Estimates for ideal, clean interfaces

## Bi (0001) coating on Ta₂C (0001)
estimated r2SCAN+rVV10 results
remark: this method has passed no lab check, and failed one on pairs that react
work of separation: 1.96 J/m^2

## cubic ScAl₃ (111) deposited on cubic LaPd₃ (100)
estimated r2SCAN+rVV10 results
work of separation: 3.72 J/m^2

## orthorhombic Bi₂O₂S (021) deposited on monoclinic As₂Te₃ (001)
estimated r2SCAN+rVV10 results
work of separation: 0.43 J/m^2

## cubic ThN (100) deposited on W (110) (Pm3̄n)
estimated r2SCAN+rVV10 results
work of separation: 3.26 J/m^2